These calculated values have been blurred a little, so none is exact

1. wurtzite AlN in No. 186, nearest-neighbor Si(Al)–Zr(Al) pair: approximate HSE06 complex binding energy (Si(Al) (q = +1) + Zr(Al) (q = +1) ⇌ (Si(Al)-Zr(Al)) (q = +2), energy cost of separating the pair) -0.4 eV
2. cubic Y2O3 in Ia-3, Hf on Y's site next to interstitial O: approximate HSE06 (-/2-) CTL above the VBM 5.33 eV
3. wurtzite GaN in P63mc, Li on Ga's site next to Mg on Ga's site: approximate HSE06 complex binding energy (n-type limit, EF = Ec, energy cost of separating the pair) -0.93 eV
4. monoclinic HfO2, nearest-neighbor C(O)–In(Hf) pair: approximate HSE06 complex binding energy (C(O) (q = +1) + In(Hf) (q = -1) ⇌ (C(O)-In(Hf)) (q = 0), energy cost of separating the pair) 0.57 eV
5. diamond cubic Si in Fd-3m, P on Si's site next to a vacancy of Si: approximate HSE06 (remark: the host may rearrange around v_Si(-2)) complex binding energy (P(Si) (q = +1) + v(Si) (q = -2) ⇌ (P(Si)-v(Si)) (q = -1), energy cost of separating the pair) 1.36 eV
6. sapphire (Al2O3), nearest-neighbor C(Al)–Y(Al) pair: approximate HSE06 complex binding energy (C(Al) (q = +1) + Y(Al) (q = 0) ⇌ (C(Al)-Y(Al)) (q = +1), energy cost of separating the pair) 0.26 eV
7. BN in No. 194, diffusion of interstitial He, hexagonal, charge state 0: approximate r2SCAN migration barrier in the (0 0 1) plane 0.65 eV
8. 4H-SiC, nearest-neighbor Ga(Si)–Mg(Si) pair: approximate HSE06 (0/-) CTL below the CBM 2.51 eV
9. C in No. 227, vacancy-mediated Bi diffusion on the C sublattice, diamond-cubic, charge state -1: approximate r2SCAN (remark: r2SCAN's barrier changed by -0.99 eV from the smaller supercell to the larger, so it may not be converged in the cell's size) energy barrier for three-dimensional migration 10.28 eV
10. monoclinic ZrO2, nearest-neighbor Hf(Zr)–H(i) pair: approximate HSE06 complex binding energy (Hf(Zr) (q = 0) + H(i) (q = +1) ⇌ (Hf(Zr)-H(i)) (q = +1), energy cost of separating the pair) 0.03 eV
11. β-Ga2O3 in C2/m, Mg on Ga's site next to Si on Ga's site: approximate HSE06 complex binding energy (neutral defects, energy cost of separating the pair) 4.02 eV